These calculated values have been blurred a little, so none is exact.

What does approximate r²SCAN give for the highest saddle-point energy for solute jumps of migration of the P_As–v_As pair in ordered In₀.₅Ga₀.₅As (P4̄m2, no. 115, ordered zinc-blende, +1 charge state)? about 2.72 eV.
Next is Ge migration by the vacancy mechanism in GaN (P63mc, wurtzite, on Ga's site, paired with a vacancy of Ga, charge -2), where approximate HSE06 puts the highest saddle-point energy for solute jumps at about 2.9 eV.
The approximate r²SCAN number for the highest saddle-point energy for solute jumps of migration of the Co_Ta–v_Ta pair in tantalum nitride TaN (P6̄m2, no. 187, WC-type) is 1.52 eV.
Entry for migration of the Ta_Co–v_Co pair in Co (P6₃/mmc, no. 194, hcp): approximate r²SCAN highest saddle-point energy for solute jumps = about 0.04 eV.
Turning to migration of the Be_Zn–v_Zn pair in zinc telluride ZnTe (-2 charge state), the approximate r²SCAN highest saddle-point energy for solute jumps amounts to 1.84 eV.
What does approximate r²SCAN give for the highest saddle-point energy for solute jumps of migration of the As_N–v_N pair in Si₂N₂O (Cmc2₁, no. 36, orthorhombic, +1 charge state) (remark: The program warned of excitonic_instability at the lowest form or on the highest hop, so an electronic state may not be the lowest; At the highest saddle the closed shell isn't the lowest electronic state)? about 3.86 eV.
Note that the approximate r²SCAN highest saddle-point energy for solute jumps for Mo migration by the vacancy mechanism in Nb (Im-3m, bcc, on Nb's site, paired with a vacancy of Nb) is 1.65 eV.
